La3CrAgHg3O8 in P41212 by ML-r²SCAN+U → largest atomic magnetic moment 2.12 Bohr magnetons
SrMgAl12NiAu3 in P21/m by ML-DFT-r2SCAN → percentage of solar radiation absorbed by an opaque slab 33.5 %
CaNi4Sb4O12Cl2 in C2/c, No. 15 by ML-r²SCAN+U+rVV10 shifted to the HSE06 gap → long-wavelength index of refraction 2.07
Ag9Cu3Co24Gd2 in Pm, No. 6 by ML-DFT-r2SCAN → Pugh ratio (K/G) 2.86
Nb4TaHf in Immm, No. 71 by ML-DFT-r2SCAN → reflectivity for light of wavelength 650 nm 62.2 %
ZrPdBi2Se6 in P-1, No. 2 by ML-r²SCAN+rVV10 → cohesive energy 3.86 eV per atom
CaCo2 in P-3m1, No. 164 by ML-DFT-r2SCAN → spectral width of the hyperbolic regime 0.000 eV
Zn3NiNb12 in I4mm, No. 107 by ML-DFT-r2SCAN → SOC-corrected formation energy -0.01 eV per atom